A fitted model's guesses for real and hypothetical materials (not first-principles results)

SrAcRh in #62 by ML-r2SCAN meta-GGA → energy of formation -0.42 eV/atom